Approximate values from a learned model for materials that may not exist (not calculations)

amorphous In72Hf16Ga12 oxide by ML-r²SCAN+rVV10 (remark: a learned potential made the glass) -> average cation coordination number 5.62
C6H8IGa (space group Pnma) by ML-r²SCAN+rVV10 -> cohesion energy 4.45 eV atom⁻¹
Pm-3m VRh3(111) grown on Cmcm Y3Ge4(001) by ML-r²SCAN+rVV10 -> contact potential difference Φ(VRh3) − Φ(Y3Ge4) 1.46 eV
Sr2V3O8(OH) (space group P21/m) by ML-r²SCAN+U -> stiffness matrix element C13 61 GPa
P14H14MnN10 (space group P31m) by ML-r²SCAN+rVV10 -> stiffness matrix element C33 42 GPa
La2Y9Sc (space group Fmm2) by ML-DFT (r2SCAN) -> real dielectric function ε1(633 nm) -3.5
Sr2Ca4Zn4As4P3 (space group C2/m) by ML-DFT (r2SCAN) -> cV(298 K) 0.403 J/g·K
Sr3Mn2HfO9 (space group P6_3/mmc) by ML-r²SCAN+U -> c-axis electron effective mass 7.9 mₑ
YRe4B4 (space group P4_2/nmc) by ML-DFT (r2SCAN) -> Im ε_inter at ħω = 1.5 eV 27.2
Sr6B6Te5S10 (space group P-3m1) by ML-r²SCAN and r²SCAN+rVV10 -> Δn 0.208
C15H12F2Gd4O (space group P-1) by ML-DFT (r2SCAN) -> r2SCAN band gap before spin-orbit correction 2.15 eV
C7H5N3S6 (space group P-1) by ML-DFT (r2SCAN) -> r2SCAN band gap before spin-orbit correction 1.61 eV
RbZnBe3F9 (space group P-6c2), at 300 K by ML-DFT (r2SCAN) -> median vg of heat-carrying phonons 2.04 km/s
V2Cu3Ir (space group P2/m) by ML-DFT (r2SCAN) -> resistivity–mean free path product along the worst axis 31.4 ×10⁻¹⁶ Ω m²
trilithium phosphate (space group P-43n) by ML-HSEsol -> cell volume per atom 9.49 A^3/atom
Hf8ZrTi3C12 (space group P6_3/mmc) by ML-DFT (r2SCAN) -> max. plasma freq. 3.19 eV
KSrLaTi2ReO9 (space group P3c1) by ML-r²SCAN+U -> maximum sphere-projected spin moment 1.33 Bohr magnetons
SrLa2IrO6 (space group P2_1/c) by ML-DFT (r2SCAN) -> valence-band separation Ev1 − Ev2 within the VBM spin channel 0.002 eV
YPd4In2Al (space group R-3m) by ML-DFT (r2SCAN) -> αs (opaque sample) 33.2 %
SmBi2O4Br (space group P4/mmm), at T = 300 K by ML-DFT (r2SCAN) -> frequency at which the normalised accumulated lattice thermal conductivity reaches 90% 276 cm-1
Pm-3n Mo3Si(100) grown on I4/mmm NbPd3(101), fit 2 by ML-r²SCAN+rVV10 -> shortest interatomic distance across the interface 2.46 angstrom
Ga0.75In0.25As/Al0.8125In0.1875Sb interface, pseudomorphic on GaAs(001) by ML-HSE06 + spin-orbit coupling -> estimated band gap of In0.1875Al0.8125Sb 0.611 eV
In7AlSb8 (space group Amm2) by ML-r²SCAN+rVV10 and r²SCAN -> max. longitudinal piezo voltage constant g 15 mV m/N
Ca2NbIr4Ge3 (space group P-4m2) by ML-DFT (r2SCAN) -> sound velocity vT (shear mode) 2.24 km/s